Surrogate-model predictions

When tetragonal ZrO2 (100)/cubic AlSb (110) is calculated with ML-predicted r2SCAN+rVV10, the work of separation is 1.23 J m-2. We ran ML-predicted r2SCAN+rVV10 on I4/mcm Zr2Si(001) on P21/m Nb2Se3(10-1) and found that its work of separation is 2.39 J m-2. When Pm-3n V3Sn(111) on R-3m CsICl2(01-12) is calculated with ML-predicted r2SCAN+rVV10 (remark: this method failed a lab check: work of separation), the work of separation is 2.45 J m-2. We ran ML-predicted r2SCAN+rVV10 on Cmcm CaAg(001) on P21/c Ca3WO6(010) (remark: this method failed a lab check: work of separation) and found that its work of separation is 1.6 J m-2. We ran ML-predicted r2SCAN+rVV10 on Pnma PtSi(011) on I4/mcm Co2B(110) and found that its work of separation is 4.26 J m-2. We ran ML-predicted r2SCAN+rVV10 on marcasite-type CuSe2 (010)/cubic ScS (100) and found that its work of separation is 1.22 J m-2. When β-PbF2 (110)/tetragonal PrOBr (001) is calculated with ML-predicted r2SCAN+rVV10, the work of separation is 0.26 J m-2. When cubic BeS (110)/rhombohedral B (11-20) is calculated with ML-predicted r2SCAN+rVV10, the work of separation is 1.57 J m-2. We ran ML-predicted r2SCAN+rVV10 on Fm-3m Ag(110) on Pm-3m ScF3(110) (remark: this method failed a lab check: work of separation) and found that its work of separation is 0.34 J m-2. When antifluorite Rh2P (100)/pyrite-type CuS2 (110) is calculated with ML-predicted r2SCAN+rVV10, the work of separation is 3.52 J m-2. We ran ML-predicted r2SCAN+rVV10 on orthorhombic GdAlO3 (001)/rhombohedral RbLuO2 (10-14) and found that its work of separation is 1.08 J m-2. When P63/mmc Ti2InN(0001) on Fm-3m CaF2(110) is calculated with ML-predicted r2SCAN+rVV10 (remark: this method failed a lab check: work of separation), the work of separation is 0.82 J m-2. We ran ML-predicted r2SCAN+rVV10 on orthorhombic AuSn4 (110)/cubic VN (100) and found that its work of separation is 0.86 J m-2. We ran ML-predicted r2SCAN+rVV10 on hexagonal NbB2 (0001)/cubic CaTe (100) (remark: this method failed a lab check: work of separation) and found that its work of separation is 1.43 J m-2. When cubic Pd3Sn (111)/orthorhombic Si2N2O (010) is calculated with ML-predicted r2SCAN+rVV10 (remark: this method failed a lab check: work of separation), the work of separation is 1.68 J m-2. We ran ML-predicted r2SCAN+rVV10 on cubic TmMg (110)/hexagonal ScB2 (10-11) and found that its work of separation is 2.75 J m-2.